{"compound": "niobium cadmium indium sulfide NbCd2InS4", "space_group": "I-42m", "system": "(0 0 1)-oriented surface, from the bulk band edges", "method": "ML-HSE06", "ionization energy [eV]": 4.9}
{"compound": "BiGeVO5(0 1 -1) surface", "space_group": "P1", "system": "from the bulk band edges", "method": "ML-HSE06", "ionization energy [eV]": 6.1}
{"compound": "Ga2I3Cl3(0001) surface", "space_group": "R-3", "system": "from the bulk band edges", "method": "ML-r2SCAN+U+rVV10", "ionization energy [eV]": 6.9}
{"compound": "Rb5SnP3", "space_group": "P21/c", "system": "(10-1) surface, from the bulk band edges", "method": "ML-HSE06", "ionization energy [eV]": 2.3}
{"compound": "Cs6Li3Lu2GaAs6", "space_group": "Ibam", "system": "(031) surface, from the bulk band edges", "method": "ML-r2SCAN", "ionization energy [eV]": 2.5}
{"compound": "CS2O3F2", "space_group": "P3121", "system": "(10-12) surface, from the bulk band edges", "method": "ML-r2SCAN+rVV10", "ionization energy [eV]": 7.5}
{"compound": "BaMnPF(1 0 0) surface", "space_group": "P4/nmm", "system": "from the bulk band edges", "method": "ML-r2SCAN", "ionization energy [eV]": 3.4}
{"compound": "TlCaO2Cl(1 0 -2) surface", "space_group": "P2_1/m", "system": "from the bulk band edges", "method": "ML-r2SCAN+U", "ionization energy [eV]": 6.6}
{"compound": "nickel zirconium oxide Ni3ZrO5", "space_group": "P-1", "system": "(0 1 1)-oriented surface, from the bulk band edges", "method": "ML-HSE06", "ionization energy [eV]": 6.4}
{"compound": "barium gallium oxide Ba2Ga6O11", "space_group": "Pnnm", "system": "(0 1 0)-oriented surface, from the bulk band edges", "method": "ML-r2SCAN", "ionization energy [eV]": 5.9}
{"compound": "Ca6BiFe(BO3)6(31-42) surface", "space_group": "R-3", "system": "from the bulk band edges", "method": "ML-r2SCAN+U", "ionization energy [eV]": 5.7}
{"compound": "Ca3La6Y2ZnO16(3 1 1) surface", "space_group": "C2/m", "system": "from the bulk band edges", "method": "ML-HSE06", "ionization energy [eV]": 5.8}
{"compound": "C4H12N2O10P2V2(0 1 1) surface", "space_group": "P2_1/c", "system": "from the bulk band edges", "method": "ML-HSE06", "ionization energy [eV]": 6.7}
{"compound": "CaMnOSe(1 0 0) surface", "space_group": "Cmc2_1", "system": "from the bulk band edges", "method": "ML-HSE06", "ionization energy [eV]": 5.3}
{"compound": "calcium oxide CaO2", "space_group": "Pa-3", "system": "(1 1 1)-oriented surface, from the bulk band edges", "method": "ML-HSE06", "ionization energy [eV]": 5.6}
{"compound": "lanthanum chromium oxide La2Cr2O9", "space_group": "P-1", "system": "(0 0 1)-oriented surface, from the bulk band edges", "method": "ML-HSE06", "ionization energy [eV]": 8.7}
{"compound": "As2Se2S(0 0 1) surface", "space_group": "C2/m", "system": "from the bulk band edges", "method": "ML-HSE06", "ionization energy [eV]": 5.2}
{"compound": "NaSrSb", "space_group": "P63/mmc", "system": "(10-12) surface, from the bulk band edges", "method": "ML-HSE06", "ionization energy [eV]": 3.3}
{"compound": "Nd7O5(SeO3)4Cl3(0 0 1) surface", "space_group": "P-1", "system": "from the bulk band edges", "method": "ML-r2SCAN", "remark": "4f levels left out", "ionization energy [eV]": 6.9}
{"compound": "Ba3Y(BO3)3", "space_group": "R-3m", "system": "(01-15) surface, from the bulk band edges", "method": "ML-HSE06", "ionization energy [eV]": 6.3}
{"compound": "magnesium tungsten sulfide Mg3WS6", "space_group": "R-3", "system": "(2-1-16)-oriented surface, from the bulk band edges", "method": "ML-r2SCAN", "ionization energy [eV]": 6.3}
{"compound": "actinium manganese palladium oxide Ac4Mn3PdO12", "space_group": "R-3", "system": "(11-20)-oriented surface, from the bulk band edges", "method": "ML-HSE06", "ionization energy [eV]": 5.1}
{"compound": "GeOF2", "space_group": "C2", "system": "(20-1) surface, from the bulk band edges", "method": "ML-HSE06", "ionization energy [eV]": 11.4}
{"compound": "Ba3SrMn4As4F4(1 1 0) surface", "space_group": "Cmc2_1", "system": "from the bulk band edges", "method": "ML-HSE06", "ionization energy [eV]": 3.8}
{"compound": "bismuth indium oxide BiInO3", "space_group": "C2/c", "system": "(1 1 0)-oriented surface, from the bulk band edges", "method": "ML-HSE06", "ionization energy [eV]": 6.5}
{"compound": "SrSO3(0 1 3) surface", "space_group": "Pnma", "system": "from the bulk band edges", "method": "ML-r2SCAN", "ionization energy [eV]": 6.3}
{"compound": "CaGe3Si4(10-13) surface", "space_group": "P-3m1", "system": "from the bulk band edges", "method": "ML-HSE06", "ionization energy [eV]": 4.4}
{"compound": "RuSi2O6(1 1 0) surface", "space_group": "C2/c", "system": "from the bulk band edges", "method": "ML-HSE06", "ionization energy [eV]": 6.9}
{"compound": "Mg4GeO5(2 0 1) surface", "space_group": "C2/m", "system": "from the bulk band edges", "method": "ML-r2SCAN+U", "ionization energy [eV]": 4.3}
{"compound": "lanthanum tantalum oxide LaTaO4", "space_group": "P2/c", "system": "(1 1 -1)-oriented surface, from the bulk band edges", "method": "ML-HSE06", "ionization energy [eV]": 7.8}
{"compound": "K4TlVMo2O12(20-21) surface", "space_group": "P-3", "system": "from the bulk band edges", "method": "ML-HSE06", "ionization energy [eV]": 7.1}
{"compound": "hafnium manganese tin oxide HfMn3Sn2O9", "space_group": "Cm", "system": "(3 1 -1)-oriented surface, from the bulk band edges", "method": "ML-HSE06", "ionization energy [eV]": 5.8}